Estimates from a network trained on simulations for real and hypothetical materials (not calculations)

Q: What does ML-HSE06 + spin-orbit coupling give for the junction between In<sub>0.1875</sub>Al<sub>0.8125</sub>Sb and In<sub>0.625</sub>Ga<sub>0.375</sub>As<sub>0.1875</sub>Sb<sub>0.8125</sub>, coherently strained to (001)-oriented In<sub>0.25</sub>Al<sub>0.75</sub>Sb (remark: this method failed a lab check)?
A: The valence band lineup (In<sub>0.1875</sub>Al<sub>0.8125</sub>Sb measured from In<sub>0.625</sub>Ga<sub>0.375</sub>As<sub>0.1875</sub>Sb<sub>0.8125</sub>) is -0.31 eV.

Task: estimate the ML-HSE06 + spin-orbit coupling result for the junction between Al<sub>0.8125</sub>Ga<sub>0.1875</sub>As<sub>0.875</sub>Sb<sub>0.125</sub> and Si<sub>0.53125</sub>Ge<sub>0.46875</sub>, coherently strained to (001)-oriented GaAs (remark: this method failed a lab check).
Answer: valence band lineup (Al<sub>0.8125</sub>Ga<sub>0.1875</sub>As<sub>0.875</sub>Sb<sub>0.125</sub> measured from Si<sub>0.53125</sub>Ge<sub>0.46875</sub>) -0.41 eV

Q: What does ML-HSE06 + spin-orbit coupling give for AlAs0.5Sb0.5/In0.25Al0.375Ga0.375As on In0.9125Al0.0875As(001) (remark: this method failed a lab check)?
A: The valence band lineup (AlAs<sub>0.5</sub>Sb<sub>0.5</sub> measured from In<sub>0.25</sub>Al<sub>0.375</sub>Ga<sub>0.375</sub>As) is -0.04 eV.

Task: estimate the ML-HSE06 + spin-orbit coupling result for MgS0.4375Te0.5625/Al0.8125Ga0.1875As0.125Sb0.875 on AlAs0.25Sb0.75(001) (remark: this method failed a lab check).
Answer: valence band lineup (MgS<sub>0.4375</sub>Te<sub>0.5625</sub> measured from Al<sub>0.8125</sub>Ga<sub>0.1875</sub>As<sub>0.125</sub>Sb<sub>0.875</sub>) -1.42 eV

Task: estimate the ML-HSE06 + spin-orbit coupling result for the junction between Si<sub>0.78125</sub>Ge<sub>0.21875</sub> and Si<sub>0.8125</sub>Ge<sub>0.1875</sub>, coherently strained to (001)-oriented Si<sub>0.25</sub>Ge<sub>0.75</sub> (remark: this method failed a lab check).
Answer: valence band lineup (Si<sub>0.78125</sub>Ge<sub>0.21875</sub> measured from Si<sub>0.8125</sub>Ge<sub>0.1875</sub>) 0.01 eV

Task: estimate the ML-HSE06 + spin-orbit coupling result for the junction between Si<sub>0.59375</sub>Ge<sub>0.40625</sub> and In<sub>0.125</sub>Al<sub>0.875</sub>As, coherently strained to (110)-oriented Ge (remark: this method failed a lab check).
Answer: valence band lineup (Si<sub>0.59375</sub>Ge<sub>0.40625</sub> measured from In<sub>0.125</sub>Al<sub>0.875</sub>As) 0.63 eV

Q: What does ML-HSE06 + spin-orbit coupling give for the junction between In<sub>0.625</sub>Al<sub>0.375</sub>P and Si<sub>0.0625</sub>Ge<sub>0.9375</sub>, coherently strained to (110)-oriented Ge (remark: this method failed a lab check)?
A: The valence band lineup (In<sub>0.625</sub>Al<sub>0.375</sub>P measured from Si<sub>0.0625</sub>Ge<sub>0.9375</sub>) is -1.11 eV.

Task: estimate the ML-HSE06 + spin-orbit coupling result for ZnS0.25Se0.5625Te0.1875/Si on GaAs(001) (remark: this method failed a lab check).
Answer: valence band lineup (ZnS<sub>0.25</sub>Se<sub>0.5625</sub>Te<sub>0.1875</sub> measured from Si) -0.55 eV

Task: estimate the ML-HSE06 + spin-orbit coupling result for the junction between Al<sub>0.0625</sub>Ga<sub>0.9375</sub>Sb and ZnTe, coherently strained to (001)-oriented ZnTe (remark: this method failed a lab check).
Answer: valence band lineup (Al<sub>0.0625</sub>Ga<sub>0.9375</sub>Sb measured from ZnTe) 0.73 eV

Task: estimate the ML-HSE06 + spin-orbit coupling result for the junction between Hg<sub>0.5</sub>Cd<sub>0.5</sub>S and In<sub>0.5</sub>Ga<sub>0.5</sub>P<sub>0.75</sub>Sb<sub>0.25</sub>, coherently strained to (001)-oriented Al<sub>0.125</sub>Ga<sub>0.875</sub>As (remark: this method failed a lab check).
Answer: valence band lineup (Hg<sub>0.5</sub>Cd<sub>0.5</sub>S measured from In<sub>0.5</sub>Ga<sub>0.5</sub>P<sub>0.75</sub>Sb<sub>0.25</sub>) -1.02 eV

Q: What does ML-HSE06 + spin-orbit coupling give for the junction between In<sub>0.1875</sub>Al<sub>0.0625</sub>Ga<sub>0.75</sub>As and In<sub>0.4375</sub>Al<sub>0.5625</sub>As, coherently strained to (001)-oriented In<sub>0.75</sub>Al<sub>0.25</sub>As (remark: this method failed a lab check)?
A: The valence band lineup (In<sub>0.1875</sub>Al<sub>0.0625</sub>Ga<sub>0.75</sub>As measured from In<sub>0.4375</sub>Al<sub>0.5625</sub>As) is 0.38 eV.

Task: estimate the ML-HSE06 + spin-orbit coupling result for the junction between In<sub>0.1875</sub>Al<sub>0.125</sub>Ga<sub>0.6875</sub>As<sub>0.625</sub>P<sub>0.375</sub> and Hg<sub>0.1875</sub>Zn<sub>0.5</sub>Cd<sub>0.3125</sub>Se, coherently strained to (001)-oriented In<sub>0.25</sub>Al<sub>0.75</sub>P (remark: this method failed a lab check).
Answer: valence band lineup (In<sub>0.1875</sub>Al<sub>0.125</sub>Ga<sub>0.6875</sub>As<sub>0.625</sub>P<sub>0.375</sub> measured from Hg<sub>0.1875</sub>Zn<sub>0.5</sub>Cd<sub>0.3125</sub>Se) 0.35 eV

Q: What does ML-HSE06 + spin-orbit coupling give for the junction between Al<sub>0.375</sub>Ga<sub>0.625</sub>As and Hg<sub>0.5625</sub>Cd<sub>0.4375</sub>S, coherently strained to (001)-oriented GaAs (remark: this method failed a lab check)?
A: The valence band lineup (Al<sub>0.375</sub>Ga<sub>0.625</sub>As measured from Hg<sub>0.5625</sub>Cd<sub>0.4375</sub>S) is 0.59 eV.

Q: What does ML-HSE06 + spin-orbit coupling give for the junction between Zn<sub>0.5625</sub>Cd<sub>0.4375</sub>S and ZnS<sub>0.8125</sub>Te<sub>0.1875</sub>, coherently strained to (110)-oriented Zn<sub>0.4375</sub>Mg<sub>0.5625</sub>S (remark: this method failed a lab check)?
A: The valence band lineup (Zn<sub>0.5625</sub>Cd<sub>0.4375</sub>S measured from ZnS<sub>0.8125</sub>Te<sub>0.1875</sub>) is -0.65 eV.

Task: estimate the ML-HSE06 + spin-orbit coupling result for the junction between Ge and In<sub>0.375</sub>Ga<sub>0.625</sub>P, coherently strained to (001)-oriented InAs (remark: this method failed a lab check).
Answer: valence band lineup (Ge measured from In<sub>0.375</sub>Ga<sub>0.625</sub>P) 0.74 eV

Q: What does ML-HSE06 + spin-orbit coupling give for In0.4375Al0.5625As0.5Sb0.5/In0.1875Al0.8125As0.3125Sb0.6875 on GaSb(001) (remark: this method failed a lab check)?
A: The valence band lineup (In<sub>0.4375</sub>Al<sub>0.5625</sub>As<sub>0.5</sub>Sb<sub>0.5</sub> measured from In<sub>0.1875</sub>Al<sub>0.8125</sub>As<sub>0.3125</sub>Sb<sub>0.6875</sub>) is -0.03 eV.

Task: estimate the ML-HSE06 + spin-orbit coupling result for Al0.5Ga0.5As0.4375P0.5625/Al0.375Ga0.625As on GaAs(001) (remark: this method failed a lab check).
Answer: valence band lineup (Al<sub>0.5</sub>Ga<sub>0.5</sub>As<sub>0.4375</sub>P<sub>0.5625</sub> measured from Al<sub>0.375</sub>Ga<sub>0.625</sub>As) -0.25 eV

Task: estimate the ML-HSE06 + spin-orbit coupling result for AlP/In0.125Al0.3125Ga0.5625As0.8125P0.1875 on InP(110) (remark: this method failed a lab check).
Answer: valence band lineup (AlP measured from In<sub>0.125</sub>Al<sub>0.3125</sub>Ga<sub>0.5625</sub>As<sub>0.8125</sub>P<sub>0.1875</sub>) -0.57 eV

Task: estimate the ML-HSE06 + spin-orbit coupling result for the junction between In<sub>0.8125</sub>Ga<sub>0.1875</sub>As<sub>0.0625</sub>P<sub>0.9375</sub> and Al<sub>0.4375</sub>Ga<sub>0.5625</sub>As, coherently strained to (001)-oriented GaAs (remark: this method failed a lab check).
Answer: valence band lineup (In<sub>0.8125</sub>Ga<sub>0.1875</sub>As<sub>0.0625</sub>P<sub>0.9375</sub> measured from Al<sub>0.4375</sub>Ga<sub>0.5625</sub>As) -0.07 eV

Task: estimate the ML-HSE06 + spin-orbit coupling result for the junction between InP and ZnSe<sub>0.1875</sub>Te<sub>0.8125</sub>, coherently strained to (001)-oriented InP (remark: this method failed a lab check).
Answer: valence band lineup (InP measured from ZnSe<sub>0.1875</sub>Te<sub>0.8125</sub>) -0.41 eV

Q: What does ML-HSE06 + spin-orbit coupling give for the junction between GaAs<sub>0.4375</sub>Sb<sub>0.5625</sub> and Hg<sub>0.25</sub>Cd<sub>0.75</sub>S, coherently strained to (001)-oriented AlP<sub>0.25</sub>Sb<sub>0.75</sub> (remark: this method failed a lab check)?
A: The valence band lineup (GaAs<sub>0.4375</sub>Sb<sub>0.5625</sub> measured from Hg<sub>0.25</sub>Cd<sub>0.75</sub>S) is 1.46 eV.

Task: estimate the ML-HSE06 + spin-orbit coupling result for the junction between In<sub>0.25</sub>Al<sub>0.75</sub>N and In<sub>0.375</sub>Ga<sub>0.625</sub>N, coherently strained to (0001)-oriented Al<sub>0.1875</sub>Ga<sub>0.8125</sub>N (remark: this method failed a lab check).
Answer: valence band lineup (In<sub>0.25</sub>Al<sub>0.75</sub>N measured from In<sub>0.375</sub>Ga<sub>0.625</sub>N) -0.56 eV

Q: What does ML-HSE06 + spin-orbit coupling give for the junction between Si<sub>0.03125</sub>Ge<sub>0.96875</sub> and Si<sub>0.25</sub>Ge<sub>0.75</sub>, coherently strained to (110)-oriented Si<sub>0.5</sub>Ge<sub>0.5</sub> (remark: this method failed a lab check)?
A: The valence band lineup (Si<sub>0.03125</sub>Ge<sub>0.96875</sub> measured from Si<sub>0.25</sub>Ge<sub>0.75</sub>) is 0.23 eV.

Task: estimate the ML-HSE06 + spin-orbit coupling result for Al0.625Ga0.375As0.125Sb0.875/In0.875Al0.125P on InAs(001) (remark: this method failed a lab check).
Answer: valence band lineup (Al<sub>0.625</sub>Ga<sub>0.375</sub>As<sub>0.125</sub>Sb<sub>0.875</sub> measured from In<sub>0.875</sub>Al<sub>0.125</sub>P) 0.57 eV